# ML estimates (not first-principles results)

Calculations on CoFeAu<sub>2</sub>O<sub>4</sub> (R-3m) with ML-r²SCAN+U yield a bulk over shear modulus of 3.11.

With ML-DFT (r2SCAN), we obtain for Sr<sub>2</sub>Pd<sub>3</sub>CuGa<sub>4</sub> (P-4m2) a bulk over shear modulus of 4.46.

With ML-DFT (r2SCAN), we obtain for Sc2ZnSe (Cmcm) a bulk over shear modulus of 1.76.

With ML-DFT (r2SCAN), we obtain for Li<sub>3</sub>La<sub>3</sub>Cu<sub>4</sub>Ni (P2/m) a bulk over shear modulus of 3.06.

With ML-r²SCAN+U, we obtain for B<sub>3</sub>Co<sub>2</sub>RhO<sub>9</sub> (C2) a bulk over shear modulus of 1.89.

Calculations on BaIr<sub>4</sub>B (P6/mmm) with ML-DFT (r2SCAN) yield a bulk over shear modulus of 2.77.

Calculations on Au<sub>3</sub>Li (P4/mmm) with ML-DFT (r2SCAN) yield a bulk over shear modulus of 5.00.

Calculations on Mo<sub>3</sub>FeNi<sub>2</sub>C (Fd-3m) with ML-DFT (r2SCAN) yield a bulk over shear modulus of 2.09.

With ML-r²SCAN+rVV10, we obtain for C<sub>26</sub>H<sub>10</sub>F<sub>2</sub>O<sub>4</sub>Se<sub>2</sub> (P-1) a bulk over shear modulus of 2.36.

Calculations on CaAg<sub>4</sub>Si<sub>2</sub> (Cmmm) with ML-DFT (r2SCAN) yield a bulk over shear modulus of 2.48.

Calculations on CaTa<sub>2</sub>AlC<sub>2</sub> (P6<sub>3</sub>/mmc) with ML-DFT (r2SCAN) yield a bulk over shear modulus of 1.36.

Calculations on Na6MnCl8 (Fm-3m) with ML-r²SCAN+U yield a bulk over shear modulus of 1.63.